A fitted model's guesses for materials that may not exist.

With ML-r2SCAN+rVV10 shifted to the HSE06 gap, we obtain for SiAsSe (P2₁/c) a refractive index at 589 nm for light polarized along c of 3.00.

With ML-r2SCAN shifted to the HSE06 gap, we obtain for In3B3MoW2O18 (P3m1) a refractive index at 589 nm for light polarized along c of 1.91.

With ML-r2SCAN shifted to the HSE06 gap, we obtain for LaOF (Pnma) a refractive index at 589 nm for light polarized along c of 1.85.

Calculations on K₂NaSnF₆ (Immm) with ML-r2SCAN+U shifted to the HSE06 gap yield a refractive index at 589 nm for light polarized along c of 1.46.

Calculations on RbSrPaTe₄ (I4mm) with ML-r2SCAN+rVV10 shifted to the HSE06 gap yield a refractive index at 589 nm for light polarized along c of 3.19.

Calculations on CoAl2O4 (P3m1) with ML-r2SCAN+U shifted to the HSE06 gap yield a refractive index at 589 nm for light polarized along c of 1.80.

With ML-r2SCAN+U shifted to the HSE06 gap, we obtain for MgMnTeO₆ (P312) a refractive index at 589 nm for light polarized along c of 2.02.

Calculations on LaScCoSiO₆ (R3) with ML-r2SCAN+U shifted to the HSE06 gap yield a refractive index at 589 nm for light polarized along c of 1.99.

With ML-r2SCAN shifted to the HSE06 gap, we obtain for CsRb₂HgH₅ (I4/mcm) a refractive index at 589 nm for light polarized along c of 1.81.

With ML-r2SCAN+rVV10 shifted to the HSE06 gap, we obtain for C₃H₁₀NBr (P2₁/m) a refractive index at 589 nm for light polarized along c of 1.65.

Calculations on RbAgCl₄ (P4̄2₁m) with ML-r2SCAN+rVV10 shifted to the HSE06 gap yield a refractive index at 589 nm for light polarized along c of 2.49.

Calculations on scheelite-type RbReO₄ with ML-r2SCAN shifted to the HSE06 gap yield a refractive index at 589 nm for light polarized along c of 1.81.